Values estimated by a neural network for real and hypothetical materials

(0 1 3)-oriented ScRh4Si2 surface (Pnma) by ML-r²SCAN => workfunction 4.46 eV
VCo4SeSi2 (P4/mmm) by ML-r²SCAN => shear modulus of elasticity 73 GPa
amorphous Si0.52La0.26Y0.22O1.76 by an ML model of a learned potential => mass density 4.15 g/cm3
Si0.8125Ge0.1875/Ge0.96875Sn0.03125 on GaAs(001) by ML-HSE06 with spin–orbit coupling (remark: this method failed a lab check) => ΔEv (Si0.8125Ge0.1875 relative to Ge0.96875Sn0.03125) -0.59 eV
amorphous B56Nb19Ti18Co7 oxide by ML-r²SCAN+rVV10 (remark: a learned potential made the glass) => E_form -2.68 eV per atom
Al3MoO6 (Pna21), neutral v_O defect, O-rich by ML-r²SCAN+U => E_form 6.20 eV
ScP3O9 (Cc) by ML-r²SCAN => hole effective mass 8.3 m₀
interface of InP with Al0.6875Ga0.3125As0.625Sb0.375, pseudomorphic on GaAs(001) by ML-HSE06 with spin–orbit coupling (remark: this method failed a lab check) => ΔEv (InP relative to Al0.6875Ga0.3125As0.625Sb0.375) -0.57 eV
Ga2GeSbAs (Imm2) by ML-r²SCAN and r²SCAN+rVV10 => low-frequency dielectric constant 16.3
1L-SnO contacted by Ta2Se by ML-r²SCAN+rVV10 => unrelaxed work of separation W_sep 0.23 J/m²
(1 0 1)-oriented Nb2V2Ni3 surface (C2/m) by ML-r²SCAN => workfunction 4.23 eV
(0001)-oriented La3Cu6Mo3Pt10W6 surface (R3m) by ML-r²SCAN => γ_surf 1.57 J/m²
ZrMo3B8 (P21/m) by ML-r²SCAN, quasi-harmonic to first order => r²SCAN orientation-averaged coefficient of linear thermal expansion at 300 K 5.5 ppm/K
interface between ZrSi2 and ZnO (0001) by ML-r²SCAN with HSE06 band edges (remark: this method failed a lab check) => Schottky barrier height for electrons -0.80 eV
SrCu2Ag2Sb2 (P-6) by ML-r²SCAN => shear modulus of elasticity 24.8 GPa
Li2SnTeS2 (Imm2), Mg_Li defect, under the most favorable growth conditions for the defect by ML-r²SCAN+rVV10 with HSE06 band edges (remark: further charges may be stable) => formation energy with the Fermi level at midgap 0.29 eV